Approximate values from a learned model for known or invented materials (not first-principles results):

We ran ML-r2SCAN on a learned potential's paths on V_Sc migration in BiCSc2 (space group P63/mmc) (path: the easiest) and found that its migration barrier is 2.01 eV.

We ran ML-r2SCAN with HSE06 band edges on Ni at the Cu position in velikite (Cu2HgS4Sn) (remark: further charges may be stable) and found that its transition level above valence band (+1/0) is 0.56 eV.

When V_N migration in Ag2N17Np12Te4 (space group I4/m) (path: the easiest) is calculated with ML-r2SCAN on a learned potential's paths, the migration barrier is 1.10 eV.

We ran ML-HSE06 with spin–orbit coupling on the junction between MgS1−xSex (x = 0.75) and ZnxCd1−xSe (x = 0.5625) (substrate: Zn0.875Cd0.125Se(001)) (remark: this method failed a lab check) and found that its electron barrier from the first layer into the second is -0.87 eV.